# Predictions of a model fitted to DFT for possibly hypothetical materials (not calculations)

Calculations on NbIn7Sn7O15F10 (space group Pcca) with ML-DFT-HSE06 yield a predicted band gap of 2.50 eV.
Calculations on the interface between InPt and amorphous SiO2 with ML-DFT-r2SCAN (remark: a learned potential made the glass; this method failed a lab check) yield a metal gate effective work function of 4.03 eV.
With ML-r2SCAN+rVV10, we obtain for HfVS6 in bilayer form (remark: this method failed a lab check) a W_sep of 0.330 J/m².
With ML-DFT-r2SCAN, we obtain for Ba3Si2O6(OH)2·2H2O (space group Cc) a rigidity modulus of 26.8 GPa.
Calculations on Mg2TiB4F (space group R-3m) with ML-DFT-HSE06 yield a predicted band gap of 0.00 eV.
With ML-DFT-HSE06, we obtain for YAl(BO3)2 (space group R-3) a total (electronic + ionic) dielectric constant of 10.7.
With ML-DFT-r2SCAN, we obtain for the (101) facet of Zn3Ni (space group I4/mmm) a workfunction of 4.28 eV.
With ML-r2SCAN+rVV10, we obtain for the (113) surface of Sn3S4 (space group P21/c) a surface energy of 0.31 J/m².
Calculations on Zn_Ga in ordered GaSb0.25As0.75 (space group P-43m) (at the chemical potential limit most favorable to the defect) with ML-r2SCAN+rVV10 with HSE06 band edges (remark: further charges may be stable) yield a midgap formation energy of 0.14 eV.
With ML-r2SCAN with HSE06's shift, we obtain for amorphous Ti42Ga24Se34 (remark: a learned potential made the glass; this method failed a lab check) a predicted Tauc band gap of 2.25 eV.
Calculations on the (001) facet of Sr2HfS4 (space group I4/mmm) with ML-r2SCAN+rVV10 yield an E_vac − E_VBM of 4.97 eV.
With ML-DFT-r2SCAN, we obtain for Ca3Ga7Pt7O30 (space group Cm) (remark: without LO-TO splitting) a highest-frequency Γ mode without LO–TO splitting of 738 cm⁻¹.